Predictions of a model fitted to DFT for possibly hypothetical materials (not first-principles results):

With ML-r2SCAN, we obtain for Gd$_{6}$RuBi$_{2}$ (P$\bar{6}$2m, #189) a formation energy of -0.65 eV per atom.
Calculations on SrMgSn (P6$_{3}$/mmc, #194) with ML-r2SCAN yield a plasma frequency of 1.10 eV.